Estimates, from a fitted model

Columns: ML-estimated θ_D [kelvins]; ML-estimated formation enthalpy [eV atom⁻¹]; ML-estimated thermal conductivity [W/(m K)]; ML-estimated volume per atom [Å³ per atom]; ML-estimated melting temperature [K]
NaGe2As2 is 250, -0.25, 3.53, 23.4, 880
BaZnO8S2 is 370, -2.14, 1.76, 12.82, 1100
cubic Sr0.2Ca0.8Nb0.8Sb (F-43m) is 240, -0.72, 1.79, 26.0, 1700
La2Ti5O13 is 520, -3.47, 2.07, 12.19, 1900
BaMn2O2 (I4/mmm) is 340, -2.00, 2.60, 15.81, 1800
hexagonal BiNi3 (P63/mmc) is 250, -0.01, 15.8, 13.87, 1200
Er0.99Ti0.01 is 190, -0.07, 9.6, 30.6, 1700
LaSn4Sb12 is 210, -0.22, 6.1, 29.3, 890